ML estimates (not calculations)

[ML-r2SCAN meta-GGA] CuBF₄ (P2₁/c, #14): highest phonon frequency = 1232 cm-1
[ML-r2SCAN meta-GGA] BaCaMo2O8 (I-4m2): highest phonon frequency = 955 cm-1
[ML-r2SCAN meta-GGA] Na₂MgV₂O₇ (P4₂/mnm, #136): highest phonon frequency = 1022 cm-1
[ML-r2SCAN meta-GGA] K2Mg2O3 (P21/c): highest phonon frequency = 686 cm-1
[ML-r2SCAN meta-GGA] Sc₂Nb₂Ag₂S₄O₂₁ (C2/m, #12): highest phonon frequency = 1275 cm-1
[ML-r²SCAN+rVV10] Ba₄Te₃O (Cmmm, #65): highest phonon frequency = 307 cm-1
[ML-r²SCAN+rVV10] Ac₂Ge₂S₅ (R3m, #160): highest phonon frequency = 348 cm-1
[ML-r2SCAN meta-GGA] YCuAlP₂ (P3m1, #156): highest phonon frequency = 409 cm-1
[ML-r²SCAN+rVV10] GaAsTe (R3̄m, #166): highest phonon frequency = 274 cm-1
[ML-r2SCAN meta-GGA] Ba₂NdOsO₆ (Cm, #8): highest phonon frequency = 771 cm-1
[ML-r2SCAN meta-GGA] AgSi (P4/mmm, #123): highest phonon frequency = 338 cm-1
[ML-r2SCAN meta-GGA] Ti₅Te₄ (I4/m, #87): highest phonon frequency = 272 cm-1
[ML-r2SCAN meta-GGA] Al₃InAg₂Ge₃Te₁₂ (I4̄, #82): highest phonon frequency = 331 cm-1
[ML-r²SCAN+U] AgFeO2 (Pna21): highest phonon frequency = 731 cm-1
[ML-r²SCAN+rVV10] Mg₃Zn₄HgTe₆S₂ (P4̄m2, #115): highest phonon frequency = 342 cm-1
[ML-r²SCAN+U] ZnMn3Nb2O9 (P3c1): highest phonon frequency = 804 cm-1
[ML-r2SCAN meta-GGA] GaNbO₄ (P2/c, #13): highest phonon frequency = 851 cm-1
[ML-r2SCAN meta-GGA] Ni₆Zn₇ (R3̄m, #166): highest phonon frequency = 290 cm-1
[ML-r²SCAN+U] Na2FeBr4 (Cmmm): highest phonon frequency = 228 cm-1
[ML-r²SCAN+rVV10] SrEr₂Se₄ (Pnma, #62): highest phonon frequency = 228 cm-1
[ML-r2SCAN meta-GGA] Sr₂LaTaN₄ (Pmn2₁, #31): highest phonon frequency = 779 cm-1
[ML-r2SCAN meta-GGA] Pd₂In₉ (P2₁/c, #14): highest phonon frequency = 175 cm-1
[ML-r2SCAN meta-GGA] Cu₂SnPS₄F (P2₁/c, #14): highest phonon frequency = 639 cm-1
[ML-r2SCAN meta-GGA] Y₆Mg₄Be₃Si₂S₂₀ (P2₁, #4): highest phonon frequency = 623 cm-1